crystal & symmetry & theory & imaginary part of the dielectric constant due to interband transitions at 0.75 eV \\
\hline
Ba3In & P63/m & ML-DFT-r2SCAN & 29.2 \\